# Output of a DFT surrogate for real and hypothetical materials (not simulated directly)

Calculations on Ag$_{22}$FeInSn$_{2}$ (space group P2/c) with ML-r²SCAN yield a cell volume per atom of 17.7 Å³ per atom.

Calculations on AcGe$_{2}$IrSr (space group P4/nmm) with ML-r²SCAN yield an ε″ (interband, 0.75 eV) of 26.9.

With ML-r²SCAN, we obtain for Mg5Fe4 (space group I4/mmm) a plasma frequency along the direction where it is highest of 4.52 eV.

Calculations on CuNbRh6 (space group P4/mmm) with ML-r²SCAN yield a lowest plasma frequency ω$_{p}$ of 5.04 eV.

Calculations on Mg4AgIn5 (space group P4/mmm) with ML-r²SCAN yield a position of the lowest plasmon resonance of 11.3 eV.

Calculations on As$_{6}$GaMnO$_{13}$ (space group P3) with ML-r²SCAN+U and HSE06 yield an integrated intensity of the strongest infrared absorption band of 3163 km/mol.

Calculations on C3H9N9O2 (space group P21) with ML-r²SCAN yield a F$_{vib}$ including zero-point energy at 600 K of 133 meV atom⁻¹.

Calculations on Ba$_{2}$HfO$_{6}$Sn (space group Fm$\bar{3}$m) with ML-DD-r²SCANH with spin-orbit coupling yield a minimum direct energy gap less the fundamental gap with the dielectric-dependent hybrid DD-r²SCANH of 0.000 eV.